Caption: Ba2MnSbO6 unit cell. ML-estimated volume per atom: 13.83 Å³.